Y6Zn23C in Fm-3m, #225 by ML-DFT (r2SCAN) → Poisson's ratio σ 0.264